Within ML-r2SCAN, Cu2Ti in R3m is found to have a total DOS at the Fermi energy of 0.451 per eV per atom. trigonal Si3Bi5S in P31m was studied in ML-r2SCAN+D4, where its total DOS at the Fermi energy equals 0.202 per eV per atom. Within ML-PBEsol, tetragonal Fe2Pt4Si in P4/mmm is found to have a total DOS at the Fermi energy of 0.491 per eV per atom. ZnPt2Ga2 in Pmmn was studied in ML-r2SCAN, where its total DOS at the Fermi energy equals 0.351 per eV per atom.